{"compound": "GaAsP (P fraction 0.0625)/Si heterojunction on a (001) In₀.₁₂₅Ga₀.₈₇₅As substrate", "method": "ML-HSE06 + spin-orbit coupling", "remark": "this method failed a lab check", "conduction band offset (second layer relative to the first layer) [eV]": -0.63}
{"compound": "AlPSb (Sb fraction 0.4375)/GaAs heterojunction on a (001) GaSb substrate", "method": "ML-HSE06 + spin-orbit coupling", "remark": "this method failed a lab check", "conduction band offset (second layer relative to the first layer) [eV]": -0.49}
{"compound": "Al0.8125Ga0.1875As0.125Sb0.875/GaSb on InAs(110)", "method": "ML-HSE06 + spin-orbit coupling", "remark": "this method failed a lab check", "conduction band offset (second layer relative to the first layer) [eV]": -0.35}
{"compound": "ZnO/MgZnO (Mg fraction 0.0625) heterojunction on a (0001) GaN substrate", "method": "ML-HSE06 + spin-orbit coupling", "remark": "this method failed a lab check", "conduction band offset (second layer relative to the first layer) [eV]": 0.08}
{"compound": "In₀.₁₈₇₅Al₀.₂₅Ga₀.₅₆₂₅As/AlAs heterojunction on a (001) MgS₀.₅Se₀.₅ substrate", "method": "ML-HSE06 + spin-orbit coupling", "remark": "this method failed a lab check", "conduction band offset (second layer relative to the first layer) [eV]": 0.14}
{"compound": "ZnCdSe (Zn fraction 0.5625)/GaAs heterojunction on a (001) GaAs substrate", "method": "ML-HSE06 + spin-orbit coupling", "remark": "this method failed a lab check", "conduction band offset (second layer relative to the first layer) [eV]": 0.27}
{"compound": "Al0.9375Ga0.0625N/In0.3125Al0.6875N on GaN(0001)", "method": "ML-HSE06 + spin-orbit coupling", "remark": "this method failed a lab check", "conduction band offset (second layer relative to the first layer) [eV]": -1.42}
{"compound": "In₀.₁₈₇₅Ga₀.₈₁₂₅As₀.₆₂₅Sb₀.₃₇₅/In₀.₅Al₀.₅As₀.₆₈₇₅Sb₀.₃₁₂₅ heterojunction on a (001) InSb substrate", "method": "ML-HSE06 + spin-orbit coupling", "remark": "this method failed a lab check", "conduction band offset (second layer relative to the first layer) [eV]": 0.54}
{"compound": "Zn₀.₀₆₂₅Cd₀.₄₃₇₅Mg₀.₅Se/CdMgTe (Cd fraction 0.1875) heterojunction on a (110) CdTe substrate", "method": "ML-HSE06 + spin-orbit coupling", "remark": "this method failed a lab check", "conduction band offset (second layer relative to the first layer) [eV]": 1.17}
{"compound": "InAs0.9375Sb0.0625/Hg0.6875Mg0.3125S0.25Se0.75 on GaSb(001)", "method": "ML-HSE06 + spin-orbit coupling", "remark": "this method failed a lab check", "conduction band offset (second layer relative to the first layer) [eV]": -0.04}
{"compound": "In₀.₀₆₂₅Ga₀.₉₃₇₅As₀.₂₅P₀.₇₅/AlP heterojunction on a (001) GaAs substrate", "method": "ML-HSE06 + spin-orbit coupling", "remark": "this method failed a lab check", "conduction band offset (second layer relative to the first layer) [eV]": -0.51}
{"compound": "GaAsSb (Sb fraction 0.9375)/InPSb (Sb fraction 0.1875) heterojunction on a (110) InP substrate", "method": "ML-HSE06 + spin-orbit coupling", "remark": "this method failed a lab check", "conduction band offset (second layer relative to the first layer) [eV]": -0.41}
{"compound": "InGaP (In fraction 0.8125)/GaAsP (P fraction 0.1875) heterojunction on a (001) GaAs substrate", "method": "ML-HSE06 + spin-orbit coupling", "remark": "this method failed a lab check", "conduction band offset (second layer relative to the first layer) [eV]": 0.18}
{"compound": "InAlP (In fraction 0.0625)/GaAsP (P fraction 0.3125) heterojunction on a (001) GaAs substrate", "method": "ML-HSE06 + spin-orbit coupling", "remark": "this method failed a lab check", "conduction band offset (second layer relative to the first layer) [eV]": 0.43}
{"compound": "InP/AlSb heterojunction on a (110) InP substrate", "method": "ML-HSE06 + spin-orbit coupling", "remark": "this method failed a lab check", "conduction band offset (second layer relative to the first layer) [eV]": 0.47}
{"compound": "Zn0.5Mg0.5S0.125Se0.875/Al0.125Ga0.875As0.625P0.375 on InP(110)", "method": "ML-HSE06 + spin-orbit coupling", "remark": "this method failed a lab check", "conduction band offset (second layer relative to the first layer) [eV]": -0.38}